Machine-learning estimates, not calculations

Crystal & Method & Remark & Result \\
\hline
Ti₅Al₂C₃(0001) (R-3m) on a cobalt distannide (100) (I4/mcm) substrate & ML-r2SCAN+rVV10 & - & ideal work of separation (W_sep) 2.98 J m-2 \\
scandium monosilicide (010) (Cmcm) on a lithium zinc phosphide (110) (F-43m) substrate & ML-r2SCAN+rVV10 & this method failed a lab check: work of separation & ideal work of separation (W_sep) 1.59 J m-2 \\
P63/mmc Mg(0001) on P42/mnm ZnF2(101) & ML-r2SCAN+rVV10 & this method failed a lab check: work of separation & ideal work of separation (W_sep) 1.91 J m-2 \\
Mo(110) on YPO4(100) (zircon structure) & ML-r2SCAN+rVV10 & this method failed a lab check: a work of adhesion's change between two substrates & separation work 1.08 J m-2 \\
cadmium(10-10) (P6₃/mmc) on a lanthanum chromite (100) (Pnma) substrate & ML-r2SCAN+rVV10 & this method failed a lab check: work of separation & ideal work of separation (W_sep) 0.9 J m-2 \\
germanium selenide (001) (Pnma) on a lanthanum aluminate (10-14) (R-3c) substrate & ML-r2SCAN+rVV10 & - & ideal work of separation (W_sep) 0.67 J m-2 \\
tungsten(110) (Im-3m) on a HoMg(100) (Pm-3m) substrate & ML-r2SCAN+rVV10 & - & ideal work of separation (W_sep) 3.22 J m-2 \\
BiCuS₂(001) (Pnma) on a BaCu₂O₂(001) (I4₁/amd) substrate & ML-r2SCAN+rVV10 & - & ideal work of separation (W_sep) 0.86 J m-2 \\
Im-3m Na(111) on P-3m1 TiSe2(0001) & ML-r2SCAN+rVV10 & - & ideal work of separation (W_sep) 1.27 J m-2 \\
F-43m BeTe(111)B on R-3m RbTmS2(0001) & ML-r2SCAN+rVV10 & - & ideal work of separation (W_sep) 0.52 J m-2 \\
platinum(001) in contact with calcium titanate (001) (orthorhombic perovskite type) & ML-r2SCAN+rVV10 & this method failed a lab check: a work of adhesion's change between two substrates & separation work 1.29 J m-2 \\
Cr₃C(011) (Pnma) on an iron diarsenide (010) (Pnnm) substrate & ML-r2SCAN+rVV10 & this method failed a lab check: work of separation & ideal work of separation (W_sep) 3.17 J m-2 \\